Estimated by a model fitted to DFT

Calculations on cubic hafnium nitride (100)/monoclinic tantalum diarsenide (20-1) with ML-estimated r²SCAN+rVV10 yield a work of separation W_sep of 2.3 J m-2.
Calculations on cubic LaRh2(111)/cubic zirconium dodecaboride (111) with ML-estimated r²SCAN+rVV10 yield a work of separation W_sep of 4.6 J m-2.
With ML-estimated r²SCAN+rVV10, we obtain for P4/mbm Mo3B2(100) on Pm-3m Fe4N(100) a work of separation W_sep of 5.9 J m-2.
Calculations on tetragonal trinickel phosphide (100)/cubic Co2FeAl(100) with ML-estimated r²SCAN+rVV10 yield a work of separation W_sep of 3.9 J m-2.
Calculations on cubic gadolinium antimonide (100)/tetragonal yttrium disilicide (001) with ML-estimated r²SCAN+rVV10 yield a work of separation W_sep of 1.4 J m-2.
Calculations on orthorhombic nickel monosilicide (011)/cubic lanthanum bismuthide (100) with ML-estimated r²SCAN+rVV10 yield a work of separation W_sep of 1.5 J m-2.
Calculations on Fm-3m NiSi2(110) on Pm-3m ThTe(110) with ML-estimated r²SCAN+rVV10 yield a work of separation W_sep of 2.3 J m-2.
With ML-estimated r²SCAN+rVV10, we obtain for R-3m B(01-12) on R32 Ga7Te10(01-12) a work of separation W_sep of 1.7 J m-2.
With ML-estimated r²SCAN+rVV10, we obtain for rhombohedral LaCuO3(01-12)/trigonal calcium iodide (0001) (remark: this method failed a lab check: work of separation) a work of separation W_sep of 0.3 J m-2.
With ML-estimated r²SCAN+rVV10, we obtain for tetragonal tin(110)/cubic PrMg2(111) a work of separation W_sep of 2.2 J m-2.
Calculations on cubic Cu3Au(110)/hexagonal pentatitanium trisilicide (10-10) with ML-estimated r²SCAN+rVV10 yield a work of separation W_sep of 3.8 J m-2.
With ML-estimated r²SCAN+rVV10, we obtain for Ag(111) on Ti-ended Ti2GaC(0001) (211 MAX structure) (remark: this method has passed no lab check, and failed one on pairs that react) a work of separation W_sep of 3.3 J m-2.
With ML-estimated r²SCAN+rVV10, we obtain for cubic FeCo(110)/orthorhombic Sr3GeO(100) (remark: this method failed a lab check: work of separation) a work of separation W_sep of 1.3 J m-2.
Calculations on cubic cobalt(111)/rhombohedral titanium(III) oxide (0001) with ML-estimated r²SCAN+rVV10 yield a work of separation W_sep of 2.5 J m-2.
With ML-estimated r²SCAN+rVV10, we obtain for orthorhombic cadmium diphosphide (100)/hexagonal aluminum nitride (10-10) a work of separation W_sep of 1.6 J m-2.
With ML-estimated r²SCAN+rVV10, we obtain for I4/mmm Pt2Si(101) on Pm-3m BaNbO3(110) a work of separation W_sep of 1.5 J m-2.
Calculations on tetragonal indium bismuthide (001)/cubic thorium monophosphide (100) with ML-estimated r²SCAN+rVV10 yield a work of separation W_sep of 0.7 J m-2.
Calculations on hexagonal lanthanum(0001)/orthorhombic barium zinc oxysulfide (010) with ML-estimated r²SCAN+rVV10 (remark: this method failed a lab check: work of separation) yield a work of separation W_sep of 0.9 J m-2.
Calculations on orthorhombic dinickel silicide (101)/hexagonal YGa2(10-11) with ML-estimated r²SCAN+rVV10 yield a work of separation W_sep of 2.9 J m-2.
With ML-estimated r²SCAN+rVV10, we obtain for cubic SrMg(110)/tetragonal indium(101) a work of separation W_sep of 1.4 J m-2.
Calculations on P63/mmc V2AlC(0001) on P41212 TeO2(101) with ML-estimated r²SCAN+rVV10 (remark: this method failed a lab check: work of separation) yield a work of separation W_sep of 4.8 J m-2.
Calculations on the cerium(111)–TaN-terminated ditantalum nitride (10−11) interface with ML-estimated r²SCAN+rVV10 (remark: this method has passed no lab check, and failed one on pairs that react) yield a work of separation W_sep of 3.1 J m-2.
Calculations on cubic platinum(111)/hexagonal osmium(10-10) with ML-estimated r²SCAN+rVV10 yield a work of separation W_sep of 5.2 J m-2.
With ML-estimated r²SCAN+rVV10, we obtain for hexagonal magnesium(10-11)/rhombohedral indium monoselenide (0001) (remark: this method failed a lab check: work of separation) a work of separation W_sep of 0.4 J m-2.